Rough figures, taken from calculations and perturbed at random.

The approximate r2SCAN prediction for the E_seg (from bulk Ge) of Ge on (001) Si with Te substitution for either Ge or Si at the interface (0.84·10¹⁴ at./cm²) is -0.2 eV.
For a H_i-N_O pair in monoclinic hafnium dioxide, the approximate HSE06 complex binding energy for neutral defects (isolated defects minus complex) is 4.5 eV.
Within approximate r2SCAN+rVV10 with HSE06 band edges, the valence band offset ΔEv (positive if lower in the top layer) for 1L-Cu2WS4/1L-MoTe2 (remark: this method failed a lab check: barrier for holes) comes to 1.4 eV.
Checked the approximate r2SCAN Gibbs energy of GB segregation for Re in Cu at 650 K and got -0.3 eV.
The value we adopt for the approximate r2SCAN E_seg (from bulk Si) of Mg substituting for Ge or Si at the Si0.75Ge0.25/Si(001) heterointerface (1.69·10¹⁴ at./cm²) (remark: the alloy is an ordered stand-in) is about -0.17 eV.
Property: complex binding energy for (F_O-V_Mg) (q = 0) from F_O (q = +1) + V_Mg (q = -1) (isolated defects minus complex); system: a V_Mg-F_O pair in B1 magnesia; approximate PBE0 value: 0.79 eV.
System: a Mg_Cu-Cl_O pair in dicopper oxide (Pn-3m) (remark: Cl_O–Mg_Cu can rearrange into a lower defect); functional: approximate HSE06; complex binding energy for (Cl_O-Mg_Cu) (q = +1) from Cl_O (q = 0) + Mg_Cu (q = +1) (isolated defects minus complex): 0.40 eV.
The value we adopt for the approximate HSE06 E(dopant in In0.5Ga0.5As) − E(dopant in InP) of Sn in place of Ga or In at the interface of In0.5Ga0.5As on InP(001) (1.43×10¹⁴ per cm²) is -0.3 eV.
In approximate HSE06, the complex binding energy for neutral defects (isolated defects minus complex) associated with an Y_Hf-Mg_Hf pair in HZO (Pc, long-range-ordered alloy) (remark: Mg_Hf–Y_Hf can rearrange into a lower defect; the host may rearrange around Mg_Hf(0)) is 1.43 eV.
In approximate r2SCAN, the three-dimensional migration energy associated with Al migration by the interstitial mechanism in Ge (Fd-3m, diamond-cubic, charge +1) is about 0.73 eV.
Applied to P migration by the interstitial mechanism in LaAlO3 (R-3c, rhombohedral, charge -1) (remark: r2SCAN's barrier changed by -0.32 eV from the smaller supercell to the larger, so it may not be converged in the cell's size), approximate HSE06 gives the three-dimensional migration energy as 1.0 eV.
Approximate HSE06 | a Cr_i-Au_Si pair in diamond cubic silicon | complex binding energy for neutral defects (isolated defects minus complex) | 1.82 eV
For reference, the approximate PBE0 E(2+/1+) - E_VBM for a S_N-Ca_Al pair in wurtzite aluminum nitride (P63mc) is about 0.21 eV.
System: an Y_Hf-La_Zr pair in HZO (Pc, long-range-ordered alloy); functional: approximate HSE06; E_CBM - E(0/2-): 4.4 eV.
For Ge on (110) Si with P substitution for either Ge or Si at the interface (1.59·10¹⁴ at./cm²), approximate r2SCAN gives the E_seg (from bulk Ge) as about -0.07 eV.
Evaluating the complex binding energy for neutral defects (isolated defects minus complex) for Ba on Hf's site next to Nb on Hf's site in monoclinic HfO2 (P21/c) (remark: the host may rearrange around Ba_Hf(0)) with approximate HSE06 gives about 2.94 eV.
In the approximate r2SCAN+rVV10 with HSE06 band edges description of Pnma SrCaGe(100) on F-43m HoAuSn(100) (remark: 4f levels left out), the conduction band offset ΔEc (positive if lower in the substrate) is 0.57 eV.
